Estimates for ideal, clean interfaces

- palladium(100) [Fm3̄m]/yttrium dodecaboride (110) [Fm3̄m] junction: ML-estimated r2SCAN+rVV10 work of separation 4.09 J/m²
- Sr₃P₂O₈(0001) [R3̄m]/KLaTe₂(0001) [R3̄m] junction: ML-estimated r2SCAN+rVV10 work of separation 0.52 J/m²
- rutile-type titanium dioxide (101) with a beryllium(0001) overlayer: ML-estimated r2SCAN+rVV10 (remark: this method failed a lab check: a work of adhesion's change between two substrates) work of separation 1.67 J/m²
- trinickel boride (010) [Pnma]/lanthanum hexaboride (111) [Pm3̄m] junction: ML-estimated r2SCAN+rVV10 work of separation 3.5 J/m²
- magnesium(101̄0) [P6₃/mmc]/lead iodide (0001) [P6₃mc] [4H polytype] junction: ML-estimated r2SCAN+rVV10 (remark: this method failed a lab check: work of separation) work of separation 0.2 J/m²
- Im-3m W(110) on I41/amd TaBO4(110): ML-estimated r2SCAN+rVV10 (remark: this method failed a lab check: work of separation) work of separation 2.38 J/m²
- iridium(111) [Fm3̄m]/zinc selenide (100) [F4̄3m] junction: ML-estimated r2SCAN+rVV10 (remark: this method failed a lab check: work of separation) work of separation 2.07 J/m²
- Fm-3m Al(110) on Pm-3m SrZrO3(100): ML-estimated r2SCAN+rVV10 (remark: this method failed a lab check: work of separation) work of separation 1.76 J/m²
- Pm-3m NiAl(110) on P4/nmm NaMgAs(101): ML-estimated r2SCAN+rVV10 (remark: this method failed a lab check: work of separation) work of separation 1.02 J/m²
- titanium dioxide (100) [P4₂/mnm]/lithium fluoride (100) [Fm3̄m] junction: ML-estimated r2SCAN+rVV10 work of separation 0.25 J/m²
- YRh₂(100) [Fd3̄m]/gadolinium orthogallate (100) [Pnma] junction: ML-estimated r2SCAN+rVV10 (remark: this method failed a lab check: work of separation) work of separation 2.22 J/m²
- tantalum hemicarbide (0001) [P3̄m1]/Co₂AlSi₂(112̄0) [P3̄m1] junction: ML-estimated r2SCAN+rVV10 work of separation 4.63 J/m²
- LuPd(110) [Pm3̄m]/zirconium monosilicide (010) [Cmcm] junction: ML-estimated r2SCAN+rVV10 work of separation 2.58 J/m²
- neodymium aluminate (112̄0) [R3̄c]/HZO(001) [P2₁] [ferroelectric hafnia (100)] junction: ML-estimated r2SCAN+rVV10 work of separation 2.12 J/m²
- Fm-3m PtSn2(111) on Fm-3m TaC(100): ML-estimated r2SCAN+rVV10 work of separation 1.07 J/m²
- Pt₃Ge(112) [I4/mcm]/Si₃Ge(112) [P4̄m2] [diamond structure (110)] junction: ML-estimated r2SCAN+rVV10 (remark: this method failed a lab check: work of separation) work of separation 3.41 J/m²
- lanthanum bismuthide (100) [Fm3̄m]/Gd₂BiO₂(001) [I4/mmm] junction: ML-estimated r2SCAN+rVV10 work of separation 1.43 J/m²
- dititanium carbide (100) [Fd3̄m]/barium hydride chloride (001) [P4/nmm] junction: ML-estimated r2SCAN+rVV10 (remark: this method failed a lab check: work of separation) work of separation 0.62 J/m²
- tantalum phosphide (001) [I4₁md]/nickel(II) sulfide (101̄1) [R3m] junction: ML-estimated r2SCAN+rVV10 work of separation 3.34 J/m²
- PtCoO₂(011̄2) [R3̄m]/lanthanum copper oxyselenide (100) [P4/nmm] junction: ML-estimated r2SCAN+rVV10 (remark: this method failed a lab check: work of separation) work of separation 0.94 J/m²
- lithium(100) [Im3̄m]/Nb₃S₄(101̄0) [P6₃/m] junction: ML-estimated r2SCAN+rVV10 work of separation 1.62 J/m²
- Cr₃C(010) [Pnma]/ruthenium diboride (100) [Pmmn] junction: ML-estimated r2SCAN+rVV10 work of separation 6.16 J/m²
- Ti₄O₅(100) [I4/m]/calcium sulfide (100) [Fm3̄m] junction: ML-estimated r2SCAN+rVV10 (remark: this method failed a lab check: work of separation) work of separation 0.99 J/m²
- palladium monosilicide (011) with a chromium(110) overlayer: ML-estimated r2SCAN+rVV10 (remark: this method has passed no lab check, and failed one on pairs that react) work of separation 3.28 J/m²
- P213 CoSi(110) on Fm-3m LaP(100): ML-estimated r2SCAN+rVV10 (remark: this method failed a lab check: work of separation) work of separation 1.68 J/m²
- V₃Sb(100) [Pm3̄n]/aluminum phosphide (100) [F4̄3m] junction: ML-estimated r2SCAN+rVV10 (remark: this method failed a lab check: work of separation) work of separation 2.96 J/m²
- zirconia(001) [P4₂/nmc]/silver pertechnetate (001) [I4₁/a] junction: ML-estimated r2SCAN+rVV10 work of separation 1.69 J/m²
- niobium digermanide (101̄0) [P6₂22]/PdHg(110) [P4/mmm] junction: ML-estimated r2SCAN+rVV10 work of separation 2.25 J/m²
- vanadium(110) [Im3̄m]/lithium orthoniobate (110) [I4̄3m] junction: ML-estimated r2SCAN+rVV10 (remark: this method failed a lab check: work of separation) work of separation 1.72 J/m²
- Ce(001) on TiC(001) (rock salt structure): ML-estimated r2SCAN+rVV10 (remark: this method has passed no lab check, and failed one on pairs that react) work of separation 2.36 J/m²
- Pnma PdSi(111) on Cmce Ga(111): ML-estimated r2SCAN+rVV10 work of separation 2.07 J/m²
- YIr₂(110) [Fd3̄m]/lithium(110) [Im3̄m] junction: ML-estimated r2SCAN+rVV10 work of separation 2.73 J/m²